Estimates for ideal, clean interfaces

{"compound": "PdS2(001) covered by ScNbO4(110)", "method": "ML-estimated r2SCAN+rVV10", "separation work [J/m2]": 0.48}
{"compound": "orthorhombic CsPbBr3(010) covered by PdSe2(001)", "method": "ML-estimated r2SCAN+rVV10", "separation work [J/m2]": 0.36}
{"compound": "Im-3m Mo(100) on Fm-3m YH2(111)", "method": "ML-estimated r2SCAN+rVV10", "separation work [J/m2]": 2.82}
{"compound": "P4/nmm TaMoN(001) on Pnma SrCO3(001)", "method": "ML-estimated r2SCAN+rVV10", "remark": "this method failed a lab check: work of separation", "separation work [J/m2]": 0.97}
{"compound": "Im-3m Nb(110) on R-3m CaCN2(01-12)", "method": "ML-estimated r2SCAN+rVV10", "remark": "this method failed a lab check: work of separation", "separation work [J/m2]": 1.12}
{"compound": "BaMoO4(001) covered by SrMg(100)", "method": "ML-estimated r2SCAN+rVV10", "remark": "this method failed a lab check: work of separation", "separation work [J/m2]": 0.86}
{"compound": "TiO2(100) (P42/mnm) covered by AgCoO2(0001)", "method": "ML-estimated r2SCAN+rVV10", "separation work [J/m2]": 0.87}
{"compound": "Mo3Te4(10-11) covered by Mo3Ge(100)", "method": "ML-estimated r2SCAN+rVV10", "separation work [J/m2]": 2.25}